These calculated values have been blurred a little, so none is exact

Formula & Symmetry & System & Method & Migration barrier within the (0 0 1) plane [eV] \\
\hline
OSn & #129 & interstitial H (H_i) diffusion, tetragonal, +1 charge state & approximate HSE & 0.35 \\